Estimated by a model fitted to DFT

monoclinic Ga2O3, Ag on Ga's site next to F on O's site by ML-estimated HSE06 => binding energy (Fermi level at mid-gap) 1.5 eV
germanium, substitutional Se on the Ge sublattice next to an extra, interstitial Li atom by ML-HSE06 (remark: shallow levels aren't counted) => transition level for +3/+1 relative to the VBM 0.39 eV